Estimated by a model fitted to DFT

We ran estimated r2SCAN+rVV10 on I4/mmm Mn2Au(001) on P6322 Ni3N(0001) and found that its work of separation is 4.2 J/m².

We ran estimated r2SCAN+rVV10 on a Sb2Te(0001)/InP(111)B stack (remark: this method failed a lab check: work of separation) and found that its work of separation is 0.4 J/m².

When a RuAl(100)/Ca(110) stack is calculated with estimated r2SCAN+rVV10, the work of separation is 3 J/m².

When I41/amd TbVO4(110) on P63mc GaN(10-10) is calculated with estimated r2SCAN+rVV10, the work of separation is 1.1 J/m².

We ran estimated r2SCAN+rVV10 on a ZrSi(001)/Sr4P2O(101) stack (remark: this method failed a lab check: work of separation) and found that its work of separation is 1.2 J/m².

When a hexagonal Co(0001)/Bi4Te3(10-11) stack is calculated with estimated r2SCAN+rVV10 (remark: this method failed a lab check: work of separation), the work of separation is 1.8 J/m².

We ran estimated r2SCAN+rVV10 on a HfRu(111)/V3B2(110) stack and found that its work of separation is 5.2 J/m².

We ran estimated r2SCAN+rVV10 on a V3Sn(100)/In2O3(100) stack (remark: this method failed a lab check: work of separation) and found that its work of separation is 3.4 J/m².

We ran estimated r2SCAN+rVV10 on a TiAl(001)/RuO2(110) stack and found that its work of separation is 6.6 J/m².

We ran estimated r2SCAN+rVV10 on a monoclinic HfO2(10-1)/RbBr(100) stack and found that its work of separation is 0.4 J/m².

When a BaCu2S2(101)/Nd2O3(0001) stack is calculated with estimated r2SCAN+rVV10, the work of separation is 1 J/m².

We ran estimated r2SCAN+rVV10 on P6/mmm LaGa2(0001) on Pm-3m TmAu(111) and found that its work of separation is 2.4 J/m².

When a MnIr(112)/SrCN2(01-12) stack is calculated with estimated r2SCAN+rVV10 (remark: this method failed a lab check: work of separation), the work of separation is 1.5 J/m².

We ran estimated r2SCAN+rVV10 on a hexagonal C(0001)/NiSi(111) stack and found that its work of separation is 0.7 J/m².

We ran estimated r2SCAN+rVV10 on a V(110)/Rb2PbCl6(110) stack (remark: this method failed a lab check: work of separation) and found that its work of separation is 2.7 J/m².

We ran estimated r2SCAN+rVV10 on Pnnm NiSb2(101) on F-43m ScPtSb(110) (remark: this method failed a lab check: work of separation) and found that its work of separation is 1.5 J/m².

When a CaSe(100)/BaZnO2(01-12) stack is calculated with estimated r2SCAN+rVV10, the work of separation is 1.2 J/m².

When a Nb3Te4(10-10)/β-W(100) stack is calculated with estimated r2SCAN+rVV10, the work of separation is 2.7 J/m².

We ran estimated r2SCAN+rVV10 on Fd-3m La2Zr2O7(110) on Fm-3m LiBr(110) and found that its work of separation is 0.6 J/m².

We ran estimated r2SCAN+rVV10 on a TiRe(100)/TaB(001) stack and found that its work of separation is 6.3 J/m².

We ran estimated r2SCAN+rVV10 on a TaSe3(10-1)/W2C(101) stack and found that its work of separation is 1.9 J/m².

When a NiAs(10-10)/InTe(110) stack is calculated with estimated r2SCAN+rVV10, the work of separation is 0.8 J/m².

We ran estimated r2SCAN+rVV10 on a triclinic HfZrO4(101) [baddeleyite (-101)]/CaCl2(100) stack and found that its work of separation is 0.7 J/m².

We ran estimated r2SCAN+rVV10 on Pmmn Ag3Sn(001) on Pnma PtSi(100) and found that its work of separation is 2 J/m².